Estimated by a model fitted to DFT

Sb<sub>2</sub>Te<sub>2</sub>Se (0001) [R-3m] on top of CaIn<sub>2</sub>P<sub>2</sub> (0001) [P6<sub>3</sub>/mmc] | surrogate r2SCAN+rVV10 | work of separation: 0.93 J/m2